Surrogate-model predictions for real and hypothetical materials (not simulated directly)

Calculations on N_O in monocalcium aluminate (CaAl₂O₄) [P2₁/m, monoclinic] with ML-r²SCAN with HSE06 band edges (remark: further charges may be stable) yield a transition level above valence band (0/-1) of 2.45 eV.